ML-RPBE gives the (101) surface plane of RuAu5Al (space group Immm) an E_ads(Cl) from RPBE of -0.74 eV.
ML-r2SCAN+rVV10 with HSE06 band edges predicts that Pb(001) on KBr(110) (rock salt structure) has an Ec − EF at the interface of 2.45 eV.
ML-r²SCAN gives the (001) surface plane of Ca2MgAs2 (space group I4/mmm) (from the bulk band edges) a valence band maximum below the vacuum level of 2.96 eV.
ML-r²SCAN predicts that Lu2Ca4ThO4S5 (space group P-4m2) has an estimated bandgap of 2.91 eV.
ML-r2SCAN with hybrid band edges gives a 4H-SiC channel with an a-Ta0.6Al0.4O2.1 dielectric (remark: a learned potential made the glass; this method failed a lab check) a conduction band discontinuity (Ta0.6Al0.4O2.1 relative to 4H-SiC) of 0.51 eV.
ML-r2SCAN+U predicts that KCoS2 (space group I-42d) has a CBM effective mass of 2.13 m₀.
ML-r²SCAN predicts that melt-quenched amorphous silicon germanium calcium oxynitride (Ge/(Si+Ge+Ca) = 0.25, Ca/(Si+Ge+Ca) = 0.15, N/(N+O) = 0.23) (remark: a learned potential made the glass) has a static dielectric constant of 7.16.
ML-r²SCAN gives ScGaS3 (space group Cmc21) a bulk modulus B of 30.2 GPa.
ML-r2SCAN+rVV10 with HSE06 band edges gives P-4m2 InGaSb2(100) [zincblende (110)] on C2/c NdNbO4(010) (remark: 4f levels left out) a valence band step from NdNbO4 to InGaSb2 of 3.92 eV.
ML-r²SCAN predicts that In6Te2Se (space group P1) has an electrical resistivity at 300 K of 88 micro-ohm cm.
ML-r2SCAN+rVV10 gives a neutral Te vacancy in CdCa4Te5 (space group I-4m2) (Te-rich) a formation energy of 3.11 eV.
ML-HSE06+SOC gives a Ga0.5In0.5As/Ga0.25Al0.75As heterostructure, pseudomorphic on GaAs(001) (remark: this method failed a lab check) a conduction band step from In0.5Ga0.5As to Al0.75Ga0.25As of 0.60 eV.
ML-r2SCAN+rVV10 predicts that ZrGa3 (space group P63/mmc) has an enthalpy of formation of -0.48 eV atom⁻¹.
ML-HSE06+SOC predicts that an Al0.0625In0.9375As/GaP heterostructure, pseudomorphic on GaAs(001) (remark: this method failed a lab check) has a conduction band step from In0.9375Al0.0625As to GaP of 0.56 eV.
ML-r²SCAN gives the (10-1) surface plane of SrCu10In (space group C2/m) a F adsorption energy (r2SCAN) of -2.05 eV.
ML-r²SCAN predicts that the (001) surface plane of Sr3Ca12La (space group P4/mmm) has a specific surface energy of 0.45 J m-2.